Please note that all values here are machine-learned estimates of the indicated method's results, not actual calculations or measurements. Some random noise has been added.

The predicted pairing energy (isolated neutral defects minus neutral pair, positive if bound) for a vacancy left by a missing O atom adjacent to the Se-on-O substitution in rutile GeO2, using ML-HSE06, is about 0.62 eV.
Evaluating the defect-pair binding energy for the nearest-neighbour configuration of an extra Zr atom between lattice sites and an interstitial Pt atom in silicon (remark: all defects neutral) with ML-HSE06 gives 1.1 eV.
For an interstitial N atom and Na occupying one Ti site on neighbouring sites in anatase TiO2, the neutral complex binding energy expected from ML-HSE06 is 1.9 eV.
The ML-HSE06 number for the neutral binding energy (referenced to the two isolated neutral defects, positive if pairing is favoured) of a complex of substitutional Ba on the Si site and a vacant lattice site at nearest-neighbour separation in Si is about 3.1 eV.
The defect-defect binding energy for the W_Sn substitutional defect and a single Se atom replacing O side by side in rutile SnO2 (remark: all defects neutral), according to ML-HSE06, is 0.64 eV.
[ML-HSE06] The association energy (energy released on pairing, with all species neutral) for Cd occupying one Al site directly beside substitutional Ga on the Al site in zinc-blende AlAs is 0.61 eV.
We report the ML-r2SCAN+rVV10 relaxed adhesion energy (work per area to split the interface, minimized over which surface keeps the impurity) for the Au(111)/rock salt-type NbC(110) stack with 4.0e14 F atoms per square centimetre between the layers (remark: this method has passed no lab check, and failed one on pairs that react) as about 1.6 J/m².
System: a vacancy on the Si sublattice in β-Si3N4 after capturing Na at an interstitial site; functional: ML-HSE06; defect-pair binding energy (all species neutral, positive for attraction): 5.3 eV.
The short answer is that the ML-HSE06 binding energy (drop in energy from two distant neutral defects to one neutral pair) for the nearest-neighbour pair of the S interstitial and one Mn atom in place of a host Si atom in Si3N4 is 2.65 eV.
Here the work of separation after relaxation for the Ir(111)-on-corundum-type Al2O3(01-12) interface carrying Mg at 0.40 monolayer coverage (remark: this method failed a lab check: a work of adhesion's change between two substrates) is given by ML-r2SCAN+rVV10 as 2.1 J/m².
Density functional theory with ML-HSE06 puts the defect-defect binding energy for the 1NN complex of a single As atom replacing O with an extra N atom between lattice sites in cuprite Cu2O (remark: all defects neutral) at 1.9 eV.
Note on a substitutional Cu atom next to one vanadium atom in an interstitial position in Si (Fd-3m): neutral-state binding energy with ML-HSE06 is 2.57 eV.
When the Tl(0001)-on-β-gallia-type Ga2O3(100) interface carrying an amount of F equivalent to 1.14 ML (remark: not checked against measurements) is treated with ML-r2SCAN, the impurity-modified work of separation is about 0.4 J/m2.
Question: For one Ga atom in place of a host Si atom where YNi (relaxed from COD 2106095) meets Si(001) (remark: an idealized interface), what is the interfacial dopant segregation energy in ML-r2SCAN? Answer: about -1.1 eV.
Using ML-HSE06, we find that the neutral-pair binding energy for Pd at an interstitial site adjacent to Al at a site normally held by W in bulk 2H-WSe2 is 1.1 eV.
With the ML-r2SCAN functional, the segregation energy (energy change on moving the dopant from inside the semiconductor to its most stable interface site) for Ga on the Ge sublattice at the boundary between Ge(001) and a film of TaPd3 (remark: an idealized interface) works out to -0.6 eV.
Entry for Os(0001) on δ-MoN-type MoN(10-10) with 12.4 atoms of N per square nanometre where the two meet (remark: this method has passed no lab check, and failed one on pairs that react): ML-r2SCAN+rVV10 impurity-modified work of separation = 1.9 J/m2.
Within the ML-r2SCAN+rVV10 approximation, the relaxed work of separation (cost per unit area of detaching the film, with the impurity on the more favourable face) for an interface holding 1/2 ML of C between Pt(001) and monoclinic tungsten trioxide-type WO3(010) (remark: this method failed a lab check: a work of adhesion's change between two substrates) takes the value 0.4 J/m².
